Learned estimates of DFT results:

At the ML-DFT-r2SCAN level, Sc$_{3}$Ti$_{5}$Mn$_{2}$Pt$_{9}$Se in P1 shows a predicted band gap E$_{g}$ of 0.00 eV.